Surrogate-model predictions

β-Ga₂O₃ (#12), migration of the Co interstitial, q=+2
functional: surrogate HSE06
migration barrier: 0.33 eV

bixbyite Sc₂O₃ (#206), diffusion of Sc-site Re via Sc vacancies, q=-1
functional: ML-predicted r2SCAN
migration barrier: 3.42 eV

diamond-cubic Si (#227), migration of the Zr interstitial, q=+4
functional: ML-estimated r2SCAN
migration barrier: 1.75 eV

zinc-blende ZnTe (#216), diffusion of Zn-site Re via Zn vacancies, q=0
functional: ML-HSE06
migration barrier: 1.88 eV

cuprite Cu₂O (#224), migration of the Si interstitial, q=+4
functional: ML-predicted r2SCAN
migration barrier: 1.12 eV

SiC (P63mc), Au migration by the vacancy mechanism, 4H, on C's site, paired with a vacancy of C, charge -1
functional: ML-estimated HSE06
migration barrier: 4.58 eV

monoclinic ZrO₂ (#14), migration of the Fe interstitial, q=+4
functional: surrogate r2SCAN
migration barrier: 2.74 eV

GaN (P63mc), W migration by the vacancy mechanism, wurtzite, on Ga's site, paired with a vacancy of Ga, charge 0
functional: ML-r2SCAN
migration barrier: 2.78 eV

corundum Al₂O₃ (#167), migration of the Au interstitial, q=+3
functional: ML-r2SCAN
migration barrier: 3.01 eV

zinc-blende AlAs (#216), migration of the Ta interstitial, q=+3
functional: estimated r2SCAN
migration barrier: 1.71 eV

anatase TiO₂ (#141), diffusion of Ti-site Ba via Ti vacancies, q=-6
functional: surrogate HSE06
migration barrier: 2.3 eV

diamond-cubic Ge (#227), diffusion of Ge-site Cl via Ge vacancies, q=-1
functional: ML-predicted r2SCAN
migration barrier: 1.6 eV